A fitted model's guesses for materials that may not exist

When the junction between In₀.₅Ga₀.₅P and In₀.₃₁₂₅Al₀.₆₈₇₅As, strained to GaAs (001) is calculated with ML-HSE06 with spin–orbit coupling (remark: this method failed a lab check), the ΔEv (In₀.₅Ga₀.₅P relative to In₀.₃₁₂₅Al₀.₆₈₇₅As) is -0.25 eV.